ML-r2SCAN with HSE06's shift gives amorphous 94.2Nb2O5·5.8GeO2 (remark: a learned potential made the glass; this method failed a lab check) a n at 633 nm of 2.12.

ML-r2SCAN with HSE06's shift gives amorphous 35.3Al2O3·27.9ZrO2·25GeO2·11.8Ga2O3 (remark: a learned potential made the glass; this method failed a lab check) a n at 633 nm of 1.83.

ML-r2SCAN with HSE06's shift predicts that amorphous Si81Al19 oxynitride with 10% N (remark: a learned potential made the glass; this method failed a lab check) has a n at 633 nm of 1.55.

ML-r2SCAN with HSE06's shift gives amorphous Hf0.56Zr0.44O1.634N0.244 (remark: a learned potential made the glass; this method failed a lab check) a n at 633 nm of 2.25.

ML-r2SCAN with HSE06's shift predicts that amorphous 73.4SiO2·26.6Ta2O5 (remark: a learned potential made the glass; this method failed a lab check) has a n at 633 nm of 1.72.

ML-r2SCAN with HSE06's shift predicts that amorphous B43Si35Al14Mg8 oxide (remark: a learned potential made the glass; this method failed a lab check) has a n at 633 nm of 1.49.

ML-r2SCAN with HSE06's shift gives amorphous 63ZrO2·21.2Al2O3·15.8SiO2 (remark: a learned potential made the glass; this method failed a lab check) a n at 633 nm of 1.95.

ML-r2SCAN with HSE06's shift gives amorphous Zn0.57Si0.43O1.265N0.11 (remark: a learned potential made the glass; this method failed a lab check) a n at 633 nm of 1.75.

ML-r2SCAN with HSE06's shift gives amorphous Si0.75Al0.25O1.387N0.325 (remark: a learned potential made the glass; this method failed a lab check) a n at 633 nm of 1.62.

ML-r2SCAN with HSE06's shift gives amorphous 56SrO·27WO3·17BaO (remark: a learned potential made the glass; this method failed a lab check) a n at 633 nm of 1.84.

ML-r2SCAN with HSE06's shift predicts that amorphous 45.8SrO·20.5La2O3·33.7ZrO2 (remark: a learned potential made the glass; this method failed a lab check) has a n at 633 nm of 1.99.

ML-r2SCAN with HSE06's shift predicts that amorphous 56SiO2·22CaO·22TiO2 (remark: a learned potential made the glass; this method failed a lab check) has a n at 633 nm of 1.71.

ML-r2SCAN with HSE06's shift gives amorphous H57La15N21C7 at 1.810 g/cm³ (remark: a learned potential made the glass; this method failed a lab check) a n at 633 nm of 2.10.

ML-r2SCAN with HSE06's shift predicts that amorphous 62Al2O3·38B2O3 (remark: a learned potential made the glass; this method failed a lab check) has a n at 633 nm of 1.61.

ML-r2SCAN with HSE06's shift predicts that amorphous 90.5Y2O3·9.5SiO2 (remark: a learned potential made the glass; this method failed a lab check) has a n at 633 nm of 1.97.

ML-r2SCAN with HSE06's shift predicts that amorphous B55Ge45 oxide (remark: a learned potential made the glass; this method failed a lab check) has a n at 633 nm of 1.55.